{"compound": "Sr₃Pd₂Au", "space_group": "Cmmm", "method": "ML-r²SCAN", "Pugh's ratio B/G": 2.2}
{"compound": "Mg2ZnHg3Te3Se3", "space_group": "C2/c", "method": "ML-r2SCAN+rVV10", "Pugh's ratio B/G": 3.1}
{"compound": "Sc₂RhGe₈", "space_group": "Pm", "method": "ML-r²SCAN", "Pugh's ratio B/G": 1.8}
{"compound": "Ga₆Zn₅Si", "space_group": "Immm", "method": "ML-r²SCAN", "Pugh's ratio B/G": 3.9}
{"compound": "ReCrO₂", "space_group": "Pc", "method": "ML-r2SCAN+U", "Pugh's ratio B/G": 2.4}
{"compound": "Cu₂MgSnS₄", "space_group": "I-4", "method": "ML-r2SCAN+rVV10", "Pugh's ratio B/G": 2.7}
{"compound": "Sr2Ca3Sb4", "space_group": "P21/c", "method": "ML-r2SCAN+rVV10", "Pugh's ratio B/G": 1.5}
{"compound": "Lu₇CrNi₈C₁₆", "space_group": "I-42m", "method": "ML-r²SCAN", "Pugh's ratio B/G": 1.8}
{"compound": "Ca₆La₃Zn₁₀CuGe₂", "space_group": "P-6m2", "method": "ML-r²SCAN", "Pugh's ratio B/G": 1.9}
{"compound": "NaEuPSe4", "space_group": "Pmm2", "method": "ML-r2SCAN+rVV10", "Pugh's ratio B/G": 2.3}
{"compound": "SnLa3Fe4O12", "space_group": "Pm", "method": "ML-r2SCAN+U", "Pugh's ratio B/G": 2.3}
{"compound": "MgTe₉In₂", "space_group": "P4/mmm", "method": "ML-r²SCAN", "Pugh's ratio B/G": 2.8}
{"compound": "NZrPdAg", "space_group": "P4mm", "method": "ML-r²SCAN", "Pugh's ratio B/G": 2.8}
{"compound": "Fe₅Cu₄Pd₂C", "space_group": "P4/mmm", "method": "ML-r²SCAN", "Pugh's ratio B/G": 2.8}
{"compound": "Zn2OS", "space_group": "I-42d", "method": "ML-r²SCAN", "Pugh's ratio B/G": 2.8}
{"compound": "Ca5InGa2", "space_group": "I4/mcm", "method": "ML-r²SCAN", "Pugh's ratio B/G": 1.7}